Surrogate-model predictions

estimated r2SCAN+rVV10 predicts that orthorhombic Cr3C2(100) covered by cubic V3Ge(110) has a separation work of 6.22 J m⁻².
estimated r2SCAN+rVV10 predicts that Rh(001) deposited on MgTiO3(10−14) (remark: this method failed a lab check: a work of adhesion's change between two substrates) has an ideal work of separation (W_sep) of 1.34 J m⁻².
estimated r2SCAN+rVV10 gives Fm-3m Au(100) on P63/mmc Sr(0001) a separation work of 2.52 J m⁻².
estimated r2SCAN+rVV10 gives C15 YPt2(110) covered by tetragonal Zr5Te4(100) a separation work of 1.43 J m⁻².
estimated r2SCAN+rVV10 predicts that orthorhombic SnS(100) covered by tetragonal MgSiAs2(100) has a separation work of 0.48 J m⁻².
estimated r2SCAN+rVV10 gives R-3c Cr2O3(01-12) on Ima2 Ca2Ga2O5(010) a separation work of 1.8 J m⁻².
estimated r2SCAN+rVV10 gives cubic CeO2(111) covered by cubic RuSi(100) a separation work of 1.77 J m⁻².
estimated r2SCAN+rVV10 predicts that Fd-3m ZrW2(110) on I-42d CuGaSe2(110) (remark: this method failed a lab check: work of separation) has a separation work of 3.08 J m⁻².
estimated r2SCAN+rVV10 predicts that Fm-3m ThSe(100) on Pm-3m ThRh3(111) has a separation work of 2.85 J m⁻².
estimated r2SCAN+rVV10 predicts that P-6m2 ZrTe(11-20) on Pna21 ZnGeN2(100) (remark: this method failed a lab check: work of separation) has a separation work of 2.05 J m⁻².
estimated r2SCAN+rVV10 predicts that cubic YB12(111) covered by hexagonal Zr3Al3C5(0001) has a separation work of 3.16 J m⁻².
estimated r2SCAN+rVV10 predicts that orthorhombic SrCaSi(001) covered by orthorhombic Ge2ON2(110) has a separation work of 2.67 J m⁻².
estimated r2SCAN+rVV10 gives P6/mmm HfB2(11-20) on P63/mmc WSe2(0001) (remark: this method failed a lab check: work of separation) a separation work of 0.8 J m⁻².
estimated r2SCAN+rVV10 gives P42/nmc Nb4O5(100) on Cmc21 Sr2Nb2O7(010) (remark: this method failed a lab check: work of separation) a separation work of 1.94 J m⁻².
estimated r2SCAN+rVV10 gives rhombohedral BaNiF6(11-20) covered by tetragonal HfO2(101) a separation work of 0.74 J m⁻².
estimated r2SCAN+rVV10 predicts that Fd-3m NdPt2(110) on Fm-3m YB12(100) has a separation work of 3.36 J m⁻².